SrCaSi12Ag2 in Pnma, #62 by ML-DFT (r2SCAN) => predicted electronic band gap 0.0 eV
La2Ti5O13 in Pba2 by ML-DFT (r2SCAN) => predicted electronic band gap 2.8 eV
Ni8RuPt7 in P4/mmm by ML-DFT (r2SCAN) => predicted electronic band gap 0.0 eV
ZnIrTe in F-43m, #216 by ML-DFT (r2SCAN) => predicted electronic band gap 0.0 eV
CaMg3Ga4 in P4/mmm, #123 by ML-DFT (r2SCAN) => predicted electronic band gap 0.0 eV
C14H10N4O6 in P2_1/c, #14 by ML-r2SCAN+rVV10 => predicted electronic band gap 2.1 eV
Th2AlC2 in C2/m, #12 by ML-r2SCAN+rVV10 => predicted electronic band gap 0.0 eV
SrIn2Sn2 in P-3m1 by ML-r2SCAN+rVV10 => predicted electronic band gap 0.0 eV
RuSnMoO7 in Cm, #8 by ML-r2SCAN+rVV10 => predicted electronic band gap 0.2 eV
Ba6ZrAlZn3Ru in Cmmm, #65 by ML-DFT (r2SCAN) => predicted electronic band gap 0.0 eV
Mn4Sn2Ge3O12 in P-1, #2 by ML-DFT (r2SCAN) => predicted electronic band gap 1.6 eV
Cd3F4 in Cmmm by ML-DFT (r2SCAN) => predicted electronic band gap 0.0 eV